Machine-learning estimates, not calculations

Crystal	Method	Remark	Ideal work of separation [J/m2]
PtGe$_2$(110)/Cu$_2$CdSnTe$_4$(001) interface	ML-predicted r²SCAN+rVV10	this method failed a lab check: work of separation	0.77
PtTe$_2$(0001)/CaAgAs(0001) interface	ML-predicted r²SCAN+rVV10	this method failed a lab check: work of separation	0.7
Pm-3m ScPt(111) on I41/a BaMoO4(001)	ML-predicted r²SCAN+rVV10	this method failed a lab check: work of separation	1.36
Pm-3m CuAu3(110) on I4/mmm Sr2TiO4(110)	ML-predicted r²SCAN+rVV10	this method failed a lab check: work of separation	0.89
BaMgF$_4$(010)/KZnF$_3$(100) interface	ML-predicted r²SCAN+rVV10	-	0.88
AuBr(001)/rhombohedral LaAlO$_3$(10$\bar{1}$4) interface	ML-predicted r²SCAN+rVV10	-	0.29
Cu$_2$CdGeTe$_4$(110)/CdSnP$_2$(110) interface	ML-predicted r²SCAN+rVV10	-	0.92
Ir(110)/YbSi$_2$(10$\bar{1}$1) interface	ML-predicted r²SCAN+rVV10	-	4.67
Zr$_3$Ge(100)/ScNi$_2$(100) interface	ML-predicted r²SCAN+rVV10	-	3.47
ZrRu(100)/SrSn(111) interface	ML-predicted r²SCAN+rVV10	-	3.12
CaPtF$_6$(01$\bar{1}$2)/Ba$_5$Nb$_4$O$_{15}$(0001) interface	ML-predicted r²SCAN+rVV10	-	0.54
ScGe(111)/YOF(0001) interface	ML-predicted r²SCAN+rVV10	this method failed a lab check: work of separation	0.68
Cd(10$\bar{1}$0)/AlN(0001)A interface	ML-predicted r²SCAN+rVV10	this method failed a lab check: work of separation	2.03
Y$_2$BiO$_2$(001)/TlBr(110) interface	ML-predicted r²SCAN+rVV10	this method failed a lab check: work of separation	1.43
Pm-3m NdHg(110) on Fd-3m LiGa(111)	ML-predicted r²SCAN+rVV10	-	1.41
NbB$_2$(10$\bar{1}$1)/NiSi$_2$(111) interface	ML-predicted r²SCAN+rVV10	-	2.28
LaPd$_3$(110)/trigonal GeO$_2$(10$\bar{1}$1) interface	ML-predicted r²SCAN+rVV10	this method failed a lab check: work of separation	2.41
Pnma Ni2Si(001) on I4/mmm TiAl3(112)	ML-predicted r²SCAN+rVV10	-	3.63
P6/mmm YCu5(11-21) on I4/mmm SrGa4(101)	ML-predicted r²SCAN+rVV10	-	2.62
TaN(10$\bar{1}$1) (P$\bar{6}$2m)/LaRh$_2$(110) interface	ML-predicted r²SCAN+rVV10	-	3.17
P63/mcm Ti5Si3(10-11) on Pnma PtGe(101)	ML-predicted r²SCAN+rVV10	-	3.73
Fm-3m CoO(100) on Fm-3m LaN(100)	ML-predicted r²SCAN+rVV10	-	1.24
P63/mmc Os(0001) on P-421c Pd4Se(001)	ML-predicted r²SCAN+rVV10	-	4.21
ZrTe(10$\bar{1}$1)/CsAgO(101) interface	ML-predicted r²SCAN+rVV10	this method failed a lab check: work of separation	1.26
TiN(100)/NiSb$_2$(101) interface	ML-predicted r²SCAN+rVV10	-	0.95
Ru(0001)/PtAl(111) interface	ML-predicted r²SCAN+rVV10	-	3.84
Ni(110)/V$_2$C(110) interface	ML-predicted r²SCAN+rVV10	-	5.03
HfN(100)/Sc$_4$C$_3$(100) interface	ML-predicted r²SCAN+rVV10	this method failed a lab check: work of separation	2.96
Al(100)/YPt$_2$(111) interface	ML-predicted r²SCAN+rVV10	-	3.58
MnBi(10$\bar{1}$0)/Pt$_2$B(0001) interface	ML-predicted r²SCAN+rVV10	-	2.37
TiAl(101) on a tetragonal zirconia-type ZrO$_2$(101) substrate	ML-predicted r²SCAN+rVV10	this method failed a lab check: a work of adhesion's change between two substrates	1.66
Fm-3m NiSi2(110) on Pbcn CaNb2O6(100)	ML-predicted r²SCAN+rVV10	this method failed a lab check: work of separation	0.46